Approximate values from a learned model for materials that may not exist:

We ran ML-DFT (r2SCAN) on Hf2ZrZn11SnIr6 (C2, No. 5) and found that its interband contribution to ε_2 at 1.25 eV is 28.
When Ca2Pd3Bi (R-3m, No. 166) is calculated with ML-DFT (r2SCAN), the interband contribution to ε_2 at 1.25 eV is 27.
When Sr3CaIn3O3 (Pm-3m) is calculated with ML-DFT (r2SCAN), the interband contribution to ε_2 at 1.25 eV is 11.
When La22Zn2Ga21Ag10 (C2/m, No. 12) is calculated with ML-DFT (r2SCAN), the interband contribution to ε_2 at 1.25 eV is 34.
When MgY2Al (Immm, No. 71) is calculated with ML-DFT (r2SCAN), the interband contribution to ε_2 at 1.25 eV is 27.
We ran ML-DFT (r2SCAN) on Zn2AuBi (P4/mmm, No. 123) and found that its interband contribution to ε_2 at 1.25 eV is 36.
We ran ML-r²SCAN+rVV10 on PtIn6Bi2 (Amm2, No. 38) and found that its interband contribution to ε_2 at 1.25 eV is 52.
When La3MgGa2 (P4/mmm, No. 123) is calculated with ML-DFT (r2SCAN), the interband contribution to ε_2 at 1.25 eV is 42.
When Sr2Pt6TiP (R-3m, No. 166) is calculated with ML-DFT (r2SCAN), the interband contribution to ε_2 at 1.25 eV is 21.
We ran ML-DFT (r2SCAN) on Ti4Fe5Ge (P4/mmm) and found that its interband contribution to ε_2 at 1.25 eV is 28.
When TiFe3N (C2/m) is calculated with ML-DFT (r2SCAN), the interband contribution to ε_2 at 1.25 eV is 30.
We ran ML-DFT (r2SCAN) on Sr2Ir4Zn3Sb (P-4m2, No. 115) and found that its interband contribution to ε_2 at 1.25 eV is 29.
When Ca5Ti2Cu4Pd8Au2 (Fdd2, No. 43) is calculated with ML-DFT (r2SCAN), the interband contribution to ε_2 at 1.25 eV is 31.
We ran ML-DFT (r2SCAN) on LaPd3 (Pm-3m) and found that its interband contribution to ε_2 at 1.25 eV is 1.4.
We ran ML-DFT (r2SCAN) on La2Zr9CoCu9Ir7 (P4/mmm, No. 123) and found that its interband contribution to ε_2 at 1.25 eV is 30.
We ran ML-DFT (r2SCAN) on Sr2In6SiAs (R-3m, No. 166) and found that its interband contribution to ε_2 at 1.25 eV is 33.
When VMnRuSi (F-43m, No. 216) is calculated with ML-DFT (r2SCAN), the interband contribution to ε_2 at 1.25 eV is 7.
When BaGa (R-3m, No. 166) is calculated with ML-DFT (r2SCAN), the interband contribution to ε_2 at 1.25 eV is 19.
When Sr2AgSn (P4/mmm) is calculated with ML-DFT (r2SCAN), the interband contribution to ε_2 at 1.25 eV is 18.
When Sn3Sb (Pmmm, No. 47) is calculated with ML-r²SCAN+rVV10, the interband contribution to ε_2 at 1.25 eV is 47.
We ran ML-DFT (r2SCAN) on Mg6In6Ni3TeRh2 (P41) and found that its interband contribution to ε_2 at 1.25 eV is 28.
When Ca6Zn2Sn (Immm, No. 71) is calculated with ML-DFT (r2SCAN), the interband contribution to ε_2 at 1.25 eV is 25.
When Ba2Ni6GaSc (R-3m, No. 166) is calculated with ML-DFT (r2SCAN), the interband contribution to ε_2 at 1.25 eV is 31.
We ran ML-DFT (r2SCAN) on LaNd2Al2Cd2 (P1, No. 1) and found that its interband contribution to ε_2 at 1.25 eV is 31.